Estimated by a model fitted to DFT

Crystal; Method; Remark; Work of separation [J m-2]
R-3m RbLuO2(0001) on Ibam Ba2ZnBi2(011); estimated r2SCAN+rVV10; -; 0.27
F-43m ScAuSn(110) on F-43m CdTe(110); estimated r2SCAN+rVV10; -; 1.46
rhombohedral Bi2Te3(0001) covered by rhombohedral Al4C3(0001); estimated r2SCAN+rVV10; -; 0.38
Fm-3m TaN(100) on Cmcm CaSO4(010); estimated r2SCAN+rVV10; this method failed a lab check: work of separation; 0.95
orthorhombic ZnGeN2(010) covered by hexagonal MoS2(0001); estimated r2SCAN+rVV10; -; 0.37
hexagonal Sc2O2S(0001) covered by rhombohedral Ti8C5(0001); estimated r2SCAN+rVV10; this method failed a lab check: work of separation; 3.09
CsCl-type NdZn(100) covered by cubic LuRh2(100); estimated r2SCAN+rVV10; -; 3.68
AlB2-type YSi2(10-10) covered by Heusler Co2FeSi(111); estimated r2SCAN+rVV10; -; 4.21
I-4 Cu2ZnGeTe4(100) on P6/mmm Li3N(11-20); estimated r2SCAN+rVV10; -; 1.36
Sr(111)–anti-anatase-type Mo2N(001) interface; estimated r2SCAN+rVV10; this method has passed no lab check, and failed one on pairs that react; 1.7
L21 Co2FeAl(100) covered by TaN(10-11) [P-6m2]; estimated r2SCAN+rVV10; -; 4.28
Pm-3m ScAl3(110) on Pnma ScAlO3(001); estimated r2SCAN+rVV10; this method failed a lab check: work of separation; 1.83